Output of a DFT surrogate for materials that may not exist (not first-principles results)

We ran ML-r2SCAN+U and HSE06 on LiLuMo3S8 in P3m1 and found that its maximum thickness-shear-mode (TSM) coupling coefficient k² is 0 %.
When Sr3ZnN3 in P4/mmm is calculated with ML-r²SCAN, the V/N is 19 Å3/atom.